{"compound": "c-BN(001) with a VAu2 overlayer", "method": "ML-r²SCAN", "interfacial energy per unit area (γ_int) [J/m^2]": 3.78}
{"compound": "zinc oxide (000-1) with a V3Pd overlayer", "method": "ML-r²SCAN", "interfacial energy per unit area (γ_int) [J/m^2]": -1.23}